# ML estimates for materials that may not exist

- Zr3Zn4Al2 (space group C2/m): ML-r²SCAN reflectance (λ = 550 nm) 45.5 %
- Tl₂Mg₂LaCa (space group P3̄m1, No. 164): ML-r²SCAN reflectance (λ = 550 nm) 55.6 %
- Au₄Ga₂Al₃Mg₆La₂ (space group P3̄m1, No. 164): ML-r²SCAN reflectance (λ = 550 nm) 57.8 %
- Y4Pd2ZnIn (space group R-3m): ML-r²SCAN reflectance (λ = 550 nm) 35.7 %
- ScPdP2 (space group P4/nmm): ML-r²SCAN reflectance (λ = 550 nm) 52.4 %
- Al₇Zn₅Ba (space group Imm2, No. 44): ML-r²SCAN reflectance (λ = 550 nm) 79.8 %
- Zn₄Rh₂Cu (space group P4₂/mnm, No. 136): ML-r²SCAN reflectance (λ = 550 nm) 57.2 %
- CuRu₄V₃ (space group R3̄m, No. 166): ML-r²SCAN reflectance (λ = 550 nm) 66.8 %
- Ru₃Ir₂Cu₁₅Zn₂ (space group P2₁/c, No. 14): ML-r²SCAN reflectance (λ = 550 nm) 64.4 %
- AuRu₄Hf (space group F4̄3m, No. 216): ML-r²SCAN reflectance (λ = 550 nm) 68.5 %
- Zn₂Ag₈La (space group P6̄m2, No. 187): ML-r²SCAN reflectance (λ = 550 nm) 74.4 %
- GaZn₂Ni₉ (space group P4/mmm, No. 123): ML-r²SCAN reflectance (λ = 550 nm) 66.4 %
- Au₇Ag₇Ga₄Zn₄Al₂ (space group Pmm2, No. 25): ML-r²SCAN reflectance (λ = 550 nm) 71.5 %
- ZrTi32Nb7Al21In3 (space group P1): ML-r²SCAN reflectance (λ = 550 nm) 54.9 %
- TiNbZn (space group Cmcm): ML-r²SCAN reflectance (λ = 550 nm) 56.5 %
- Ir₅NbTa₄ (space group C222, No. 21): ML-r²SCAN reflectance (λ = 550 nm) 51.3 %
- Ir₄RhS₈ (space group C2/m, No. 12): ML-r²SCAN reflectance (λ = 550 nm) 41.3 %
- Zn₃AuPt₂Ca₃ (space group P6̄2m, No. 189): ML-r²SCAN reflectance (λ = 550 nm) 62.0 %
- Au₃ZrMg₂ (space group P4/mmm, No. 123): ML-r²SCAN reflectance (λ = 550 nm) 65.3 %
- Al₅CuPdBa (space group Imm2, No. 44): ML-r²SCAN reflectance (λ = 550 nm) 59.0 %
- PbTlPd (space group Fmmm, No. 69): ML-r²SCAN reflectance (λ = 550 nm) 65.4 %
- Al₅CoY (space group P4/mmm, No. 123): ML-r²SCAN reflectance (λ = 550 nm) 50.3 %
- Co2Rh (space group C2/m): ML-r²SCAN reflectance (λ = 550 nm) 65.6 %
- Al₃NiSc (space group I4mm, No. 107): ML-r²SCAN reflectance (λ = 550 nm) 53.3 %
- Ru₂ScMg₁₅YLa₂ (space group Pm, No. 6): ML-r²SCAN reflectance (λ = 550 nm) 63.6 %
- NiPd₂W (space group P4mm, No. 99): ML-r²SCAN reflectance (λ = 550 nm) 61.8 %
- AuCo₃ZnAlY (space group Pmma, No. 51): ML-r²SCAN reflectance (λ = 550 nm) 55.3 %
- BaMn3Fe16Si3Ge6 (space group P4/m): ML-r²SCAN reflectance (λ = 550 nm) 51.6 %
- Y3Pt2Au (space group Cmmm): ML-r²SCAN reflectance (λ = 550 nm) 42.6 %
- NbPt5Zn (space group P4/mmm): ML-r²SCAN reflectance (λ = 550 nm) 61.1 %
- Th₂CrB₄ (space group Immm, No. 71): ML-r²SCAN reflectance (λ = 550 nm) 50.5 %
- Cu₂Co₅Fe₅Sb₆ (space group P6₃/mmc, No. 194): ML-r²SCAN reflectance (λ = 550 nm) 50.5 %